However they are worded, all statements below give machine-learned estimates of the named method's results, not calculations or measurements. Some random noise has been added.

Density functional theory with ML-predicted HSE06 puts the association energy (isolated defects minus complex) for neutral defects for a Sb dopant on an O site next to Zn in an interstitial position (Sb<sub>O</sub>–Zn<sub>i</sub>) in θ-alumina (C2/m) at about 2.5 eV.
If ML-predicted r2SCAN is used for the palladium interstitial at the SiGe(001) face beneath a layer of PdSn3 (relaxed from COD 1536193) (remark: an idealized interface), the resulting best-site segregation energy (interface minus semiconductor interior) is -1.6 eV.
If ML-predicted HSE06 is used for a defect pair of interstitial Co and a S dopant on a Ge site in zinc blende Si0.5Ge0.5 (F-43m, modeled as an ordered alloy), the resulting complex binding energy (neutral pair from neutral constituents, positive = bound) is 1.3 eV.
The table lists the ML-predicted r2SCAN best-site segregation energy (interface minus semiconductor interior) for an extra manganese atom between lattice sites at the interface that SiGe(001) forms with Sr (remark: an idealized interface) as about -1.34 eV.
In this work, the relaxed work of adhesion for TiN(001) deposited over carbon at 0.20 monolayer coverage on MoSi2(001) (remark: this method has passed no lab check, and failed one on pairs that react) at the ML-predicted r2SCAN+rVV10 level is 1.92 J m⁻².
The ML-predicted r2SCAN value of the segregation energy (negative when the best interface site is more stable than a site inside the semiconductor) for the Ge_Si substitutional defect at the boundary between Si(110) and a film of Sn (remark: an idealized interface) is -0.4 eV.
We consider the Cl interstitial neighboring an As vacancy defect in zinc-blende aluminum arsenide, for which the ML-predicted HSE06 binding energy (positive if they attract) (between neutral defects) is 5.10 eV.
Based on ML-predicted HSE06, the binding energy (positive if they attract) (between neutral defects) for Pt on Ge's site next to interstitial N in zinc-blende SiGe (F-43m, an ordered alloy) is estimated at about 0.7 eV.
If you need the interfacial segregation energy for the nickel interstitial placed at the IrGa (relaxed from COD 1523837)-on-Si(110) interface (remark: an idealized interface), ML-predicted r2SCAN gives -1.9 eV.
Modelling the Co(0001)/TiC(110) stack with a sheet density of 7.6e14 hydrogen atoms per cm² between the layers (remark: this method has passed no lab check, and failed one on pairs that react) with ML-predicted r2SCAN+rVV10, one finds that the relaxed separation work is 3.3 J m⁻².
We report the ML-predicted HSE06 sequential binding energy (energy with which the preformed neutral cluster holds one further neutral interstitial) for the defect in elemental silicon-I made by adding an interstitial zirconium atom to a cluster of four Bi substituted next to a vacancy as 0.7 eV.
Going by ML-predicted HSE06, the binding energy (positive if they attract) (between neutral defects) for a defect pair of substitutional sodium on the germanium site and substitutional platinum on the silicon site in zinc-blende Si0.5Ge0.5 (long-range-ordered alloy) should be 1.7 eV.
